Estimates from a network trained on simulations for known or invented materials (not simulated directly):

At the ML-hybrid DFT (HSE06) level, Y7InO12 in C2/c shows an electronic part of the polarisability (α<sub>el</sub>) of 32.7 Å³ per formula unit.

According to ML-hybrid DFT (HSE06), ScSnO<sub>3</sub>Br in Aem2 has an electronic part of the polarisability (α<sub>el</sub>) of 11.1 Å³ per formula unit.

According to ML-hybrid DFT (HSE06), NaVF<sub>6</sub> in C2/m has an electronic part of the polarisability (α<sub>el</sub>) of 7.7 Å³ per formula unit.

At the ML-hybrid DFT (HSE06) level, C8H6F3N5O2 in P-1 shows an electronic part of the polarisability (α<sub>el</sub>) of 20.3 Å³ per formula unit.

According to ML-DFT (r2SCAN), MgZnS2 in Cm has an electronic part of the polarisability (α<sub>el</sub>) of 10.8 Å³ per formula unit.

According to ML-DFT (r2SCAN), Na<sub>3</sub>MoO<sub>3</sub>F<sub>3</sub> in I-4m2 has an electronic part of the polarisability (α<sub>el</sub>) of 10.5 Å³ per formula unit.

According to ML-r2SCAN and HSE06, NaCuZr<sub>2</sub>F<sub>11</sub> in P-1 has an electronic part of the polarisability (α<sub>el</sub>) of 13.7 Å³ per formula unit.

At the ML-hybrid DFT (HSE06) level, Na<sub>3</sub>In<sub>3</sub>SnO<sub>8</sub> in Fmm2 shows an electronic part of the polarisability (α<sub>el</sub>) of 19.5 Å³ per formula unit.

At the ML-DFT (r2SCAN) level, NaBa<sub>2</sub>Nb<sub>3</sub>O<sub>10</sub> in P4/mmm shows an electronic part of the polarisability (α<sub>el</sub>) of 29.5 Å³ per formula unit.

According to ML-DFT (r2SCAN), SrV2O6 in C2/m has an electronic part of the polarisability (α<sub>el</sub>) of 14.9 Å³ per formula unit.

According to ML-r2SCAN and r2SCAN+rVV10, MgGa2Se4 in R-3m has an electronic part of the polarisability (α<sub>el</sub>) of 25.1 Å³ per formula unit.

According to ML-r2SCAN and r2SCAN+rVV10, Ca<sub>6</sub>OSe<sub>5</sub> in C2/m has an electronic part of the polarisability (α<sub>el</sub>) of 38.7 Å³ per formula unit.